ML estimates for real and hypothetical materials (not first-principles results).

Q: What does ML-DFT-r2SCAN give for Nb₃₅MnN₁₈(11-1) surface in P1, triclinic?
A: The surface energy σ is 2.67 J m⁻².

Task: estimate the ML-r2SCAN with HSE06's shift result for amorphous Sn32P9Ti59 (remark: a learned potential made the glass; this method failed a lab check).
Answer: estimated optical band gap Eg from the Tauc plot 2.41 eV

Q: What does ML-DFT-r2SCAN give for TiGa2Ge in Cmcm?
A: The modulus of rigidity (G) is 59 GPa.

Task: estimate the ML-r2SCAN+rVV10 result for 2L-TiBr₂ (remark: this method failed a lab check).
Answer: work of separation W_sep 0.201 J m⁻²

Task: estimate the ML-r2SCAN+rVV10 result for Y₃SrTe₃I₂ in P3m1, trigonal.
Answer: formation energy from the elements -1.62 eV/atom

Q: What does ML-DFT-r2SCAN give for B₃HfP₂F₇ in R3m, rhombohedral (remark: without LO-TO splitting)?
A: The maximum zone-center phonon frequency (no LO-TO splitting) is 1248 1/cm.

Q: What does ML-DFT-HSE06 give for K2ZnCd3Ga2Se7 in P-43m?
A: The electronic part of the relative permittivity (εel) is 5.75.

Task: estimate the ML-r2SCAN+rVV10 with HSE06 band edges result for Mg₃Nb₆O₁₁(01-12) (P-3m1)/Sr₂TiO₄(110) (I4/mmm).
Answer: VBM of Mg₃Nb₆O₁₁ relative to Sr₂TiO₄ 2.97 eV

Q: What does ML-r2SCAN+rVV10 give for the (001) surface of La3Si2O in P-1?
A: The work function Φ is 2.26 eV.

Task: estimate the ML-r2SCAN+rVV10 with HSE06 band edges result for MgGa₂O₄(001) (spinel type) with an Al(111) overlayer.
Answer: electron barrier height 0.73 eV

Q: What does ML-r2SCAN with HSE06 band edges give for YGa on GaN(000-1) (remark: this method failed a lab check)?
A: The electron barrier height is 0.66 eV.

Task: estimate the ML-DFT-r2SCAN result for PdMgCaGe₂ in I-4m2, tetragonal.
Answer: modulus of rigidity (G) 43.2 GPa

Q: What does ML-r2SCAN with HSE06 band edges give for interstitial O (Oᵢ) in Al₂CaGeO₆ in C2/c, monoclinic (at the defect's most favorable μ limit) (remark: further charges may be stable)?
A: The defect formation enthalpy with the Fermi energy at midgap is 2.45 eV.

Task: estimate the ML-r2SCAN+rVV10 with HSE06 band edges result for a S dopant on a Br site (SBr) in Bi₂Cs₃Br₉ in P-3m1, trigonal (remark: further charges may be stable).
Answer: (−/0) level relative to the valence band maximum 0.97 eV

Task: estimate the ML-r2SCAN+rVV10 result for the (011) surface of Hg8Cd3CrTe12 in P1.
Answer: surface energy σ 0.32 J m⁻²

Q: What does ML-DFT-r2SCAN give for a single Ge ↔ Zr site swap in FeB-type ZrGe (charge: 0)?
A: The energy cost of swapping two nearby atoms is 5.10 eV.

Task: estimate the ML-r2SCAN+rVV10 result for C₁₁H₇ClN₄O in P-1, triclinic.
Answer: mh 6.5 m0

Task: estimate the ML-r2SCAN+rVV10 result for GaPO₄(01−12) (berlinite type) with a Sn(100) overlayer (remark: this method failed a lab check).
Answer: W_sep 0.50 J m⁻²

Q: What does ML-r2SCAN+rVV10 give for F-43m InP(100) on P63/mmc Mo2GaC(0001), fit 2 (remark: this method failed a lab check)?
A: The W_sep is 3.71 J m⁻².

Q: What does ML-r2SCAN+rVV10 give for GaF₃ in P6₃/m, hexagonal?
A: The formation energy from the elements is -2.88 eV/atom.

Task: estimate the ML-HSE06 on a learned potential's paths result for Zn migration by the interstitial mechanism in Sr2ZnSb2 in Ibam (charge: 2, path: the easiest).
Answer: barrier height for migration 0.72 eV

Task: estimate the ML-DFT-r2SCAN result for ordered Hf₂In₀.₅Al₀.₅ in C2/m, monoclinic.
Answer: plasma energy ħω_p 3.64 eV

Q: What does ML-r2SCAN+rVV10 with HSE06 band edges give for Cr on Nb's site in K3NbSe4 in Pnma (in the growth that favours it most) (remark: further charges may be stable)?
A: The defect formation enthalpy with the Fermi energy at midgap is 0.32 eV.

Q: What does ML-HSE06+D3 give for Bi₂TeSe₂ in P31c, trigonal?
A: The formation energy from the elements is -0.36 eV/atom.

Q: What does ML-DFT-r2SCAN give for Sc₂Ba₃ClO₅F in P-1, triclinic?
A: The ion-clamped dielectric constant (r²SCAN) is 3.67.

Q: What does ML-DFT-r2SCAN give for the (0001) surface of Rh3Sb2S2 in R-3m?
A: The work function Φ is 4.88 eV.

Q: What does ML-r2SCAN with HSE06's shift give for a-Ge₂₈As₂₆P₁₆Se₃₀ (remark: a learned potential made the glass; this method failed a lab check)?
A: The estimated optical band gap Eg from the Tauc plot is 0.89 eV.

Task: estimate the ML-r2SCAN+rVV10 result for Cmc21 MoP2(010) on P63/mmc Ta4GaN3(0001) (remark: this method failed a lab check).
Answer: W_sep 3.48 J m⁻²

Task: estimate the ML-DFT-r2SCAN result for Bi₂Pd₂Al₅ in Cmce, orthorhombic.
Answer: plasma energy ħω_p 4.06 eV

Q: What does ML-r2SCAN with HSE06 band edges give for NiAl on top of AlGaN₂(0001) (remark: this method failed a lab check)?
A: The electron barrier height is 1.73 eV.

Q: What does ML-r2SCAN+rVV10 with HSE06 band edges give for an Os(0001) contact to WS₂ monolayer (remark: this method failed a lab check)?
A: The electron barrier height is 0.74 eV.

Task: estimate the ML model of a learned potential result for amorphous 64SiO₂-12.4Ta₂O₅-23.6MgO (mol%).
Answer: ρ 3.64 g/cm^3